README: all listed values are machine-learned estimates of what the stated method would give and should not be cited as calculations or measurements. Some random noise has been added.

In the ML-estimated HSE06 description of the V_As-Na_Al associate in AlAs, the binding energy of the complex for neutral pair from neutral constituents (> 0 is attractive) is 3.40 eV.
For the binding energy (energy released when two neutral defects form a neutral pair) of the nearest-neighbour pair of a single Ca atom replacing W and the Mo adatom in WS₂ monolayer, ML-estimated HSE06 yields 5.4 eV.
For the complex formed by an interstitial Ta atom and an interstitial Ni atom in hexagonal BN, the binding energy (positive if they attract) (between neutral defects) expected from ML-estimated HSE06 is about 2.0 eV.
According to ML-estimated HSE06, the binding energy (positive if they attract) (between neutral defects) for a complex of substitutional lanthanum and a vanadium interstitial in cubic diamond (carbon) equals about 5.55 eV.
Property: E_b (neutral pair from neutral constituents, isolated defects minus complex); system: a defect pair of a substitutional Br impurity at the O site and a Cl interstitial (Br_O–Clᵢ) in bixbyite In₂O₃ (Ia3̄); ML-estimated HSE06 value: about 2.29 eV.
With ML-estimated HSE06, the association energy (neutral pair from neutral constituents, positive means attraction) for the Ta_{Al}-Mo_{i} complex in AlN is 1.32 eV.
System: the ruthenium–lithium complex (Ru_Ge–Li_Ge) in tetragonal GeO₂; functional: ML-estimated HSE06; complex binding energy (positive = bound) for neutral pair from neutral constituents: about 1.91 eV.
The table lists the ML-estimated HSE06 Eb (neutral defects, positive if bound) for Sc in an interstitial position complexed with an In-on-Ti substitution (Scᵢ–In_Ti) in anatase titania (I4₁/amd, No. 141) as about 3.2 eV.
Turning to a complex of interstitial palladium and interstitial tungsten (Pd_i–W_i) in c-boron nitride, the ML-estimated HSE06 pair binding energy (neutral defects, energy cost of separating the pair) amounts to 3.3 eV.
For a vacancy of N next to interstitial Mo in wurtzite GaN (P63mc), ML-estimated HSE06 gives the pairing energy (positive means attraction) for neutral pair from neutral constituents as 3.3 eV.
What does ML-estimated HSE06 give for the pairing energy (positive if bound) for neutral defects of the Si_As–S_As center in cubic boron arsenide? 1.87 eV.
The ML-estimated HSE06 binding energy (positive if they attract) (between neutral defects) for the tantalum-lithium pair (Ta_i–Li_i) in monoclinic Ga2O3 is -0.3 eV.
Within the ML-estimated HSE06 approximation, the complex binding energy (neutral pair from neutral constituents, positive means attraction) for the B_Hf-C_i associate in o-hafnium oxide (Pca2_1) takes the value about 3.8 eV.
